Estimates, from a fitted model

For each compound: ML-estimated band gap [eV]; ML-estimated Debye temperature θ_D [kelvin]; ML-estimated static relative permittivity
SbSiPd: 0.69 291 25.5
Ge0.2Te0.11Pb0.8Se0.89: 0.39 170 149
SiAg₂As₂: 0.75 209 18.8
La₃W₀.₉₄Te₀.₀₆Br₃O₆ (space group P6₃/m): 3.5 286 18.1
cesium bismuth telluride CsBiTe₂: 0.54 145 32.6
lithium ytterbium bromide LiYb₂Br₅: 2.8 171 8.8
aluminum gallium nitride Al₀.₀₇Ga₀.₉₃N: 3.5 636 9.8
CsNb₃S₂O₁₂: 3.5 331 27.5